Surrogate-model predictions for real and hypothetical materials (not first-principles results).

We ran ML-r2SCAN meta-GGA on the (11-1) GaWO4F surface (C2/m) (from the bulk band edges) and found that its ionization potential (IP) is 9.2 eV.

We ran ML-r2SCAN meta-GGA on the (010) RbCuUSe3 surface (Cmcm) (from the bulk band edges) and found that its ionization potential (IP) is 2.4 eV.

We ran ML-r2SCAN meta-GGA on the (10-1) surface of Rb3TaO4 (P2/c) (from the bulk band edges) and found that its ionization potential (IP) is 3.6 eV.

When the (11-20) InAlN2 surface (P3m1) (from the bulk band edges) is calculated with ML-HSE06 hybrid DFT, the ionization potential (IP) is 5.7 eV.

When the (10-1) Ni3VO5 surface (P2_1/m) (from the bulk band edges) is calculated with ML-r2SCAN+U, the ionization potential (IP) is 4.7 eV.

When the (011) Pb2CdCrO6 surface (P-1) (from the bulk band edges) is calculated with ML-r2SCAN+rVV10, the ionization potential (IP) is 5.4 eV.

We ran ML-r2SCAN meta-GGA on the (110) copper gallium disulfide surface (I-42d) (from the bulk band edges) and found that its ionization potential (IP) is 5.3 eV.

When the (120) K2Mg13Te6Se8 surface (P2_1/m) (from the bulk band edges) is calculated with ML-r2SCAN+rVV10, the ionization potential (IP) is 5.0 eV.

We ran ML-HSE06 hybrid DFT on the (100) surface of ZnCoS2 (P-4m2) (from the bulk band edges) and found that its ionization potential (IP) is 6.7 eV.

When the (01-15) CeSnAsN surface (R-3m) (from the bulk band edges) is calculated with ML-r2SCAN meta-GGA, the ionization potential (IP) is 4.2 eV.

When the (021) BaGa2Se4 surface (Cccm) (from the bulk band edges) is calculated with ML-r2SCAN+rVV10, the ionization potential (IP) is 6.1 eV.

When the (010) K5Fe5Co2P6O28 surface (C2/c) (from the bulk band edges) is calculated with ML-r2SCAN+U, the ionization potential (IP) is 6.0 eV.

When the (100) Al2GeO5 surface (P-1) (from the bulk band edges) is calculated with ML-r2SCAN meta-GGA, the ionization potential (IP) is 8.6 eV.

When the (001) CaGa3O5 surface (Cmcm) (from the bulk band edges) is calculated with ML-r2SCAN+U, the ionization potential (IP) is 4.9 eV.

We ran ML-r2SCAN+rVV10 on the (001) FrPb2Cl5 surface (I4/mcm) (from the bulk band edges) and found that its ionization potential (IP) is 5.5 eV.

We ran ML-r2SCAN meta-GGA on the (10-1) kieserite-type ZnSeO4·H2O surface (from the bulk band edges) and found that its ionization potential (IP) is 8.3 eV.